The following values are all machine-learning estimates of the named functional's results, rather than calculations or measurements. Some random noise has been added.

System: one Hf atom in an interstitial position and a single Pd interstitial on neighbouring sites in silicon; functional: ML-HSE06; pair stabilization energy (energy saved by combining two neutral defects into a neutral complex): 1.41 eV.
Modelling a dopant-vacancy complex of composition ZnBi2V in silicon with ML-HSE06, one finds that the overall cluster binding energy (all species neutral, positive when more stable than the fully separated parts) is 5.70 eV.
With exchange and correlation described by ML-HSE06, the interstitial detachment energy (cost of moving the added interstitial far from the cluster, all species neutral) for an interstitial Au atom trapped by the vacancy-dopant cluster Ge2V in Si is 6.0 eV.
Modelling an extra Cr atom between lattice sites immediately neighbouring a substitutional La atom in Si with ML-HSE06, one finds that the defect-pair binding energy (all species neutral, positive for attraction) is about 2.00 eV.
At the ML-HSE06 level, the capture energy (drop in energy on adding one neutral interstitial to the neutral cluster) for the complex formed when an interstitial Pd atom joins the vacancy-dopant cluster Mg2V in Ge is 1.8 eV.
Note on SiGe, ordered as zinc blende (the real alloy is random) containing interstitial Cr and a single Mn interstitial as nearest neighbours: neutral-pair binding energy with ML-HSE06 is 1.3 eV.
